Estimated by a model fitted to DFT

SiC (F-43m), Re migration by the vacancy mechanism, 3C, on Si's site, paired with a vacancy of Si, charge +1 | ML-HSE06 | migration barrier: 5.95 eV
monoclinic HfO2 (P21/c), Ti on Hf's site next to interstitial Cu | estimated HSE06 | binding energy (positive if they attract) (Ti_Hf(-2) + Cu_i(-1) → Ti_Hf–Cu_i(-3)): -0.08 eV